Estimated by a model fitted to DFT

AlN (P63mc), -2 state of C substituting Al and migrating via a Al vacancy, wurtzite
functional: estimated r2SCAN
hopping barrier for long-range diffusion: 2.82 eV

4H-SiC (P63mc), extra, interstitial F atom beside substitutional W on the C sublattice
functional: ML-predicted HSE06
pair binding energy (W_C(0) + F_i(-1) → W_C–F_i(-1)): 0.79 eV

zinc-blende ZnS (F-43m), interstitial Fe next to interstitial vanadium (V, which isn't a vacancy)
functional: estimated HSE06
remark: shallow levels aren't counted
ε(3+/4+) − Ev: 0.11 eV

β-Si3N4, C on N's site next to C on Si's site
functional: ML-predicted HSE06
remark: shallow levels aren't counted
transition level above valence band (+1/0): 1.88 eV